ML-r2SCAN+rVV10 gives the (10-3) facet of InAl4As5 (No. 4) a valence band maximum below the vacuum level of 5.57 eV.
ML-DFT (r2SCAN) gives the (0001) facet of Ba3SrO4 (No. 167) a valence band maximum below the vacuum level of 2.90 eV.
ML-r2SCAN+rVV10 gives the (11-20) facet of LiCuMgSe2 (No. 156) a valence band maximum below the vacuum level of 4.61 eV.
ML-r2SCAN+rVV10 gives the (112) surface of BaO (P4/nmm) a valence band maximum below the vacuum level of 2.98 eV.